ML estimates for possibly hypothetical materials (not simulated directly).

Ba2Ag(PO4)2 [P3m1] | ML-r²SCAN | hole effective mass 3.4 m_e
Cs6Ba2Mn4S3O9 [Pbcn] | ML-r2SCAN+U | hole effective mass 16.6 m_e
Fr$_2$SeI$_4$ [I4/mmm] | ML-r2SCAN+rVV10 | hole effective mass 4.9 m_e
Mg2MnTaO6 [P1] | ML-r2SCAN+U | hole effective mass 3.01 m_e
ZnPt$_3$O$_7$ [Pnma] | ML-r2SCAN+U | hole effective mass 3.4 m_e
Ca$_3$Hg$_2$Se$_5$ [I$\bar{4}$m2] | ML-r2SCAN+rVV10 | hole effective mass 1.18 m_e
Ba$_4$CaMn$_2$O$_9$ [P321] | ML-r2SCAN+U | hole effective mass 8.6 m_e
GeSiO3 [C2/c] | ML-r2SCAN+U | hole effective mass 2.90 m_e
KRbLiGdBr$_6$ [Fm$\bar{3}$m] | ML-r2SCAN+rVV10 | hole effective mass 2.13 m_e
Ag(C$_2$H$_6$N$_2$Te)(CN) [P$\bar{1}$] | ML-r2SCAN+rVV10 | hole effective mass 1.59 m_e
Tl2HgF8 [C2/m] | ML-r²SCAN | hole effective mass 3.14 m_e
ordered K$_{1.5}$Na$_{0.5}$BaPbO$_4$ [I$\bar{4}$2m] | ML-r²SCAN | hole effective mass 4.5 m_e
Ag$_8$SeF$_6$ [R$\bar{3}$] | ML-r²SCAN | hole effective mass 2.21 m_e
KVO2(OH)2 [P21] | ML-r²SCAN | hole effective mass 14.0 m_e
TlAs(PO$_4$)$_2$ [P2$_1$] | ML-r²SCAN | hole effective mass 4.2 m_e
Sc$_4$IrPdO$_{10}$ [C2/c] | ML-r2SCAN+U | hole effective mass 4.9 m_e
GdYO2Br2 [P1] | ML-r²SCAN | hole effective mass 2.46 m_e
AgAlSnS$_4$ [I$\bar{4}$] | ML-r2SCAN+rVV10 | hole effective mass 2.13 m_e
Cs$_2$TlLuCl$_6$ [Fm$\bar{3}$m] | ML-r2SCAN+rVV10 | hole effective mass 0.84 m_e
FrAuO2 [P4/mbm] | ML-r2SCAN+rVV10 | hole effective mass 1.94 m_e
LaSc$_3$(BO$_3$)$_4$ [P$\bar{1}$] | ML-r²SCAN | hole effective mass 3.5 m_e
PbNbF$_7$ [P2$_1$/m] | ML-r²SCAN | hole effective mass 2.48 m_e
Rb3Na(PS4)2 [P-1] | ML-r²SCAN | hole effective mass 3.4 m_e
Sc$_2$SbPO$_6$ [P2$_1$] | ML-r²SCAN | hole effective mass 3.3 m_e